Machine-learning estimates, not calculations

Ta_Si + V_Si complex in charge state +3 in SiC (3C) was studied in estimated r2SCAN, where its diffusion barrier equals 5.88 eV.
A complex of Hf substituting for In and interstitial C in bixbyite In2O3 (space group Ia-3) was studied in estimated HSE06, where its binding energy (positive if they attract) (Hf_In(+1) + C_i(0) → Hf_In–C_i(+1)) equals 0.31 eV.
Within ML-HSE06, B on Ga's site next to interstitial Co in wurtzite GaN (remark: shallow levels aren't counted) is found to have a +2/+1 ionization level above the VBM of 1.54 eV.
Within ML-HSE06, the Ba_Si substitutional defect in the first coordination shell of Sn occupying one Si site in alpha-quartz SiO2 (space group P3221) is found to have a complex binding energy for total charge -1 of 0.45 eV.
A complex of Zr substituting for Ga and a Cr atom at an interstitial site in zinc-blende GaAs was studied in ML-estimated HSE06, where its binding energy (positive if they attract) (Fermi level at mid-gap) equals -0.01 eV.
Within surrogate HSE06, the Sr-on-In substitution immediately neighbouring the B_In substitutional defect in crystalline InGaZnO4, with Ga and Zn ordered in rows is found to have a binding energy of the pair in charge state 0 of 0.96 eV.
One Se atom in place of a host Si atom adjacent to substitutional Zr on the Si site in silicon was studied in ML-predicted HSE06, where its energy released by the reaction Se_Si(+2) + Zr_Si(0) → Se_Si–Zr_Si(+2) equals 0.65 eV.
Within estimated r2SCAN, Ru migration by the interstitial mechanism in ZrO2 (space group P42/nmc) (tetragonal, charge 0) is found to have a migration energy of 1.66 eV.
Within ML-predicted HSE06, W on Hf's site next to a vacancy of O in Hf0.5Zr0.5O2 in hafnia's polar orthorhombic form, with Hf and Zr in alternate (001) planes (remark: shallow levels aren't counted) is found to have a CBM-referenced depth of ε(+4/+3) of 2.74 eV.
A nearest-neighbor pair of La in place of one Hf atom and Ba at a Hf site in monoclinic HfO2 was studied in estimated HSE06 (remark: shallow levels aren't counted), where its 0/-1 thermodynamic level (from VBM) equals 0.93 eV.
A nearest-neighbor pair of Te on the C site and P replacing a C atom in cubic diamond (C) was studied in estimated HSE06 (remark: shallow levels aren't counted), where its transition level for +3/+2 relative to the VBM equals 1.53 eV.
Li on the Ti sublattice adjacent to Ga substituting for O in anatase TiO2 was studied in ML-estimated HSE06 (remark: shallow levels aren't counted), where its ε(+2/0) above the valence band maximum equals 2.66 eV.
Within estimated HSE06, H at an interstitial site and a single Be interstitial side by side in diamond-cubic Ge is found to have a neutral-state association energy of 1.67 eV.
One N atom in an interstitial position in the first coordination shell of Al substituting for Ga in β-Ga2O3 was studied in ML-predicted HSE06, where its energy lowering upon pairing, Al_Ga(0) + N_i(0) → Al_Ga–N_i(0) equals 0.06 eV.
Within ML-predicted HSE06, the nearest-neighbour pair of the Mn_i defect and the Fe interstitial in θ-Al2O3 (space group C2/m) (remark: shallow levels aren't counted) is found to have a transition level for +4/+3 relative to the VBM of 1.26 eV.
A complex of a Li atom occupying a Ge site and an Y_Ge substitution in quartz-type GeO2 was studied in ML-estimated HSE06, where its fixed-charge binding energy (q = -2) equals 1.02 eV.
Within estimated r2SCAN, Cl migration by the vacancy mechanism in BN (space group P63/mmc) (hexagonal, on N's site, paired with a vacancy of N, charge +3) is found to have a migration barrier of 5.28 eV.
Within surrogate HSE06, a nearest-neighbor pair of a Li atom at an interstitial site and Nb in place of one W atom in tungstenite (WS2) (space group P63/mmc) is found to have a binding energy (positive if they attract) (Nb_W(-1) + Li_i(+1) → Nb_W–Li_i(0)) of 0.46 eV.